Estimated by a model fitted to DFT

Calculations on the NiSi2(111)/Nb3Pt(110) interface with ML-r2SCAN+rVV10 yield a work of interfacial separation of 4.12 J m⁻².
With ML-r2SCAN+rVV10, we obtain for the C-terminated ζ-Fe2N-structured W2C(110)/Ba(110) interface (remark: this method has passed no lab check, and failed one on pairs that react) a work of separation (WoS) of 2.22 J m⁻².
With ML-r2SCAN+rVV10, we obtain for the VH2(110)/BeTe(110) interface (remark: this method failed a lab check: work of separation) a work of interfacial separation of 1.2 J m⁻².
Calculations on the DyH2(111)/MnPt(101) interface with ML-r2SCAN+rVV10 yield a work of interfacial separation of 2.36 J m⁻².